All values below are estimates from a machine-learned model of what the named method would give, not calculations or measurements. Some random noise has been added.

We consider Ca(111) on TaN-ended Ta2N(-12-11) (ε-Fe2N structure) with 8.8 atoms of B per square nanometre where the two meet (remark: this method has passed no lab check, and failed one on pairs that react), for which the ML-estimated r2SCAN+rVV10 impurity-modified work of separation is 2.9 J/m2.
The ML-estimated HSE06 value of the binding energy (drop in energy from two distant neutral defects to one neutral pair) for the Te-on-O substitution immediately neighbouring a single Ta interstitial in tetragonal SrTiO3 is 1.1 eV.
Q: What is the ML-estimated HSE06 incremental interstitial binding energy for an interstitial Sc atom bound to a vacancy decorated with two Ga on adjacent substitutional sites in silicon (remark: all defects neutral)? A: about 2.09 eV.
ML-estimated r2SCAN+rVV10 | V(110) in contact with NaF(001) (rock salt structure) across an interface containing an amount of F equivalent to 0.10 ML (remark: this method failed a lab check: a work of adhesion's change between two substrates) | work of separation (relaxed, with the impurity staying on whichever surface gives the lower energy) | 0.6 J/m2
For a system consisting of substitutional Zn on the Si site at the boundary between Si(110) and a film of In (remark: an idealized interface), the ML-estimated r2SCAN segregation energy (best interface site versus semiconductor bulk, negative values favour pile-up) is about -1.38 eV.
If ML-estimated r2SCAN+rVV10 is used for the TiAl(101)-on-Hf-ended orthorhombic perovskite-type SrHfO3(101) interface carrying S at an areal density of 12.8 nm^-2 (remark: this method failed a lab check: a work of adhesion's change between two substrates), the resulting work of separation (relaxed, with the impurity staying on whichever surface gives the lower energy) is 0.84 J/m².
The relaxed work of adhesion that ML-estimated r2SCAN+rVV10 assigns to a layer of Pd(111) on a substrate of Mo2C(111) (ζ-Fe2N structure) with Mn at a coverage of 1/3 ML sandwiched between them (remark: this method has passed no lab check, and failed one on pairs that react) is 4.54 J/m2.
In the case of the nearest-neighbour pair of Bi substituting for O and Fe at a site normally held by In in In2O3 (Ia-3) (remark: all defects neutral), the defect-pair binding energy from ML-estimated HSE06 is 1.7 eV.
For a system consisting of the Fe(110)/MnP-type NiGe(011) stack with B at a dose of 6.5e14 cm^-2 between the layers (remark: not checked against measurements), the ML-estimated r2SCAN interfacial work of separation (both surfaces relaxed, impurity retained by the one that binds it more strongly) is about 3.0 J/m2.
Here the capture energy (drop in energy on adding one neutral interstitial to the neutral cluster) for a single Ta interstitial bound to a single Sn2V defect in Ge (Fd-3m) is given by ML-estimated HSE06 as 2.6 eV.
